NaBaBP2 (Fmmm), (010) surface by ML-r2SCAN => E_surf 0.45 J m-2
LaNaO (P4/nmm, no. 129) by ML-HSE06 => estimated E_gap 0.00 eV